Neural-network predictions for known or invented materials (not calculations).

When the Nb (110)–monolayer Sb2Te3 interface is calculated with ML-r2SCAN+rVV10 with HSE06 band edges (remark: this method failed a lab check), the electron barrier is -0.17 eV.

We ran ML-r2SCAN+rVV10 with HSE06 band edges on the VN (100)–monolayer GaS interface (remark: this method failed a lab check) and found that its electron barrier is 0.40 eV.

When the NiAl (110)–monolayer phosphorene interface is calculated with ML-r2SCAN+rVV10 with HSE06 band edges (remark: this method failed a lab check), the electron barrier is 0.46 eV.

We ran ML-r2SCAN+rVV10 with HSE06 band edges on the Ag (100)–monolayer α-In2Se3 (octahedral In down) interface (remark: this method failed a lab check) and found that its electron barrier is -0.55 eV.